# Surrogate-model predictions for known or invented materials

Au7Fe3Sc2Mg12Ca6(0 0 1) (space group P2) was studied in ML-r2SCAN, where its r²SCAN adsorption energy of OH equals -2.11 eV.
Within ML-r2SCAN, MgAg(1 0 0) (space group Pm-3m) is found to have a r²SCAN adsorption energy of CH3 of 0.43 eV.
Mg2LaCa3(1 1 0) (space group Pmc21) was studied in ML-RPBE, where its energy of hydrogen adsorption with the revised Perdew–Burke–Ernzerhof (RPBE) functional equals -0.69 eV.
Ni9O10(1 0 -3) (space group P-1) was studied in ML-r2SCAN, where its E_ad of S using r²SCAN equals 0.24 eV.
The (130) surface of TbFe4Sn8 (space group Ibam) was studied in ML-RPBE, where its energy of nitrogen adsorption with the revised Perdew–Burke–Ernzerhof (RPBE) functional equals -0.05 eV.
Within an ML model of the study of adsorption in HSE06+D4 (starting from r2SCAN's structures), Ti2CSb(0001) (space group P63/mmc) is found to have an energy of adsorption of H2O from the D4-corrected HSE06 hybrid functional of -1.25 eV.
Within ML-RPBE, Ni4Ag3(0 1 7) (space group Immm) is found to have an adsorption energy of OOH calculated with the RPBE functional of 3.59 eV.
Pd26Co3Mn3Ca2(0 1 0) (space group Pmmm) was studied in ML-RPBE, where its energy of oxygen adsorption with the revised Perdew–Burke–Ernzerhof (RPBE) functional equals 0.56 eV.
Ni9CoY2(2 0 1) (space group Pmma) was studied in ML-RPBE, where its adsorption energy of CH3 calculated with the RPBE functional equals 0.33 eV.
MgNi6Y12(1 1 0) (space group Im-3) was studied in ML-r2SCAN, where its E_ad of F using r²SCAN equals -3.33 eV.
The (100) surface of La2Ga4SeO11 (space group C2/m) was studied in ML-RPBE, where its energy of hydrogen adsorption with the revised Perdew–Burke–Ernzerhof (RPBE) functional equals 0.36 eV.
Zn3BN3(0 0 1) (space group P4/mmm) was studied in ML-RPBE, where its energy of oxygen adsorption with the revised Perdew–Burke–Ernzerhof (RPBE) functional equals 1.36 eV.